Surrogate-model predictions

m-ZrO2, C on the Zr sublattice and F on the O sublattice on neighbouring sites by ML-HSE06 => binding energy of the pair in charge state -3 1.47 eV
monoclinic HfO2, Ba_Hf-I_O complex by ML-estimated HSE06 => energy released by the reaction Ba_Hf(-2) + I_O(+1) → Ba_Hf–I_O(-1) 1.36 eV
wurtzite AlN, Zn-on-Al substitution and a single N interstitial side by side by estimated HSE06 => binding energy (positive if they attract) (Zn_Al(0) + N_i(+2) → Zn_Al–N_i(+2)) 1.82 eV
silicon, Au_Si-Mg_Si complex by estimated HSE06 => binding energy when E_F lies at the conduction band's bottom 0.97 eV
4H-SiC [P63mc], Al_Si-N_Si complex by surrogate HSE06 => pair binding energy (Al_Si(-1) + N_Si(-1) → Al_Si–N_Si(-2)) -0.11 eV
β-Ga2O3, La on Ga's site next to interstitial O by ML-predicted HSE06 => binding energy with the Fermi level at mid-gap 0.44 eV
wurtzite GaN, Y_Ga substitutional defect and Mo substituting for Ga side by side by estimated HSE06 => binding energy (positive if they attract) (Mo_Ga(+1) + Y_Ga(0) → Mo_Ga–Y_Ga(+1)) 0.18 eV
rutile SnO2 [P42/mnm], C atom occupying an O site paired with Sc replacing a Sn atom by surrogate HSE06 => pair binding energy for a Fermi level at mid-gap 3.16 eV
bixbyite In2O3 [Ia-3], Ta_In-Y_In pair by ML-HSE06 => pair binding energy for a Fermi level at the conduction band's bottom 0.12 eV
α-quartz SiO2, complex of Fe substituting for Si and Na at a Si site by estimated HSE06 => neutral binding energy 1.78 eV
zinc-blende InP [F-43m], C substituting for P paired with an extra, interstitial F atom by surrogate HSE06 => energy released by the reaction C_P(-1) + F_i(+1) → C_P–F_i(0) 1.06 eV
alpha-Al2O3 [R-3c], N occupying one O site paired with Ga at a site normally held by Al at nearest-neighbour distance by surrogate HSE06 => fixed-charge binding energy for Ga_Al(0) + N_O(+3) → Ga_Al–N_O(+3) 0.23 eV